## Ca2Mg(NH2)6 in R-3
ML-HSE06 results
predicted band gap: 4.28 eV

## amorphous Zn53Sb33In14 oxide
ML-r²SCAN+rVV10 results
remark: a learned potential made the glass
Young's modulus of elasticity: 98 GPa

## La3AsO7 in Cmcm
ML-r2SCAN results
conduction-band effective mass: 0.79 m₀

## junction between KNb0.5Ta0.5O3 and BiY0.5Al0.5O3 grown on NdGaO3(001)
an ML model of a dielectric-dependent hybrid with spin–orbit coupling results
remark: this method failed a lab check
CBO (BiAl0.5Y0.5O3 − KTa0.5Nb0.5O3): 0.79 eV

## β-Ga2O3(001) with a ZrAl3 overlayer
ML-r²SCAN with HSE06 band edges results
remark: this method failed a lab check
n-type Schottky barrier height: -0.08 eV

## tetragonal Ba2HfS4(001) grown on tetragonal AlGaAs2(100) [zincblende (110)]
ML-r²SCAN+rVV10 with HSE06 band edges results
VBO (Ba2HfS4 − AlGaAs2): -1.46 eV

## HgWMoSe4 in P21/m
ML-r²SCAN+rVV10 results
conduction-band effective mass: 0.69 m₀

## cubic C(110) grown on double perovskite Ca3WO6(010)
ML-r²SCAN+rVV10 with HSE06 band edges results
VBO (C − Ca3WO6): 2.15 eV

## Hg2TeV in Cmmm
ML-r²SCAN+rVV10 results
ΔH_f: -0.14 eV atom⁻¹

## CdSe/InAs on InAs(001)
ML-HSE06 with spin–orbit coupling results
remark: this method failed a lab check
CBO (InAs − CdSe): -0.29 eV

## La4Ga14NiAg in P4/mmm
ML-r2SCAN results
ΔH_f: -0.52 eV atom⁻¹

## LaCuSe2 in Pmn21
ML-r²SCAN+rVV10 results
conduction-band effective mass: 0.69 m₀

## amorphous Sb13Te56In31
ML-r²SCAN with HSE06's shift results
remark: a learned potential made the glass; this method failed a lab check
predicted optical band gap E_g from the Tauc plot: 0.82 eV

## amorphous Hf0.45Cu0.4Se0.15
ML-r²SCAN+rVV10 results
remark: a learned potential made the glass
per-atom formation energy: -0.37 eV atom⁻¹

## Zr3Mn2Cu in P4/mmm, Zr/Cu site exchange, charge: 0
ML-r2SCAN results
formation energy of a pair of neighbouring anti-site defects: 1.17 eV

## Sr9ThPa2W3O25 in P21/c
ML-r2SCAN results
r2SCAN electronic dielectric constant: 4.18